Machine-learning estimates, not calculations

* cubic rubidium hexachloroplatinate (111)/orthorhombic strontium hydride (100) stack: ML-estimated r2SCAN+rVV10 work of separation 0.4 J m⁻²